Surrogate-model predictions

Within surrogate r2SCAN+rVV10, AlF3(10-14)/BaAgSb(10-10) is found to have a work of separation W_sep of 0.58 J/m^2.

Within surrogate r2SCAN+rVV10, Fm-3m CoSi2(111) on Pm-3m Ti3InN(111) is found to have a work of separation W_sep of 3.58 J/m^2.

TiAlN2(001) [rock salt (100)]/ZnIn2Se4(001) was studied in surrogate r2SCAN+rVV10 (remark: this method failed a lab check: work of separation), where its work of separation W_sep equals 1.73 J/m^2.

Within surrogate r2SCAN+rVV10, SrGa4(101)/MoC(10-10) is found to have a work of separation W_sep of 2.7 J/m^2.

TiRu(100)/Ir(111) was studied in surrogate r2SCAN+rVV10, where its work of separation W_sep equals 5.8 J/m^2.

Within surrogate r2SCAN+rVV10, Ti4O5(001)/PtIn2(110) is found to have a work of separation W_sep of 1.6 J/m^2.

Within surrogate r2SCAN+rVV10, Cs(100)/cubic La(100) is found to have a work of separation W_sep of 0.36 J/m^2.

MnPt(110)/ZrGe2(010) was studied in surrogate r2SCAN+rVV10, where its work of separation W_sep equals 3.84 J/m^2.

Within surrogate r2SCAN+rVV10, Pt3Te4(0001)/Ni3Si(110) is found to have a work of separation W_sep of 2.26 J/m^2.

I4/mcm CoSn2(100) on Cmc21 Si2N2O(110) was studied in surrogate r2SCAN+rVV10 (remark: this method failed a lab check: work of separation), where its work of separation W_sep equals 1.19 J/m^2.

BaSiF6(11-20)/BaGeF6(11-20) was studied in surrogate r2SCAN+rVV10, where its work of separation W_sep equals 0.79 J/m^2.

Within surrogate r2SCAN+rVV10, cubic SrZrO3(110)/KMgF3(110) is found to have a work of separation W_sep of 2.14 J/m^2.

NiSb(10-11)/Gd2BiO2(001) was studied in surrogate r2SCAN+rVV10, where its work of separation W_sep equals 2.37 J/m^2.

Within surrogate r2SCAN+rVV10, cubic LaAlO3(110)/tetragonal ZrO2(100) is found to have a work of separation W_sep of 2.03 J/m^2.

VRh3(110)/Sr(10-10) was studied in surrogate r2SCAN+rVV10, where its work of separation W_sep equals 2.87 J/m^2.

Within surrogate r2SCAN+rVV10, WN(0001)/YMg(100) is found to have a work of separation W_sep of 5.31 J/m^2.